Estimated by a model fitted to DFT

[ML-DFT-HSE06] monoclinic HfO2 in P21/c, Re on Hf's site next to interstitial H: association energy (EF = Ev + Eg/2, energy released on pairing) = -0.15 eV
[ML-predicted DFT-HSE06] quartz (silica) in P3221, no. 154, B–N complex (B_Si–N_i): association energy (n-type limit, EF = Ec, energy released on pairing) = -1.04 eV